Learned estimates of DFT results.

Compound	Symmetry	Case	Functional	ΔH_sol (elemental solute reference) [eV]
Sb	R3̄m	dilute Ru solute	ML-r²SCAN+rVV10	1.3
Bi	R-3m	dilute Ir solute	ML-r²SCAN+rVV10	1.9